Surrogate-model predictions

{"compound": "bixbyite In2O3", "system": "C_O–Co_i pair", "method": "ML-HSE06 hybrid DFT", "complex binding energy (> 0 is attractive) for neutral defects [eV]": 1.03}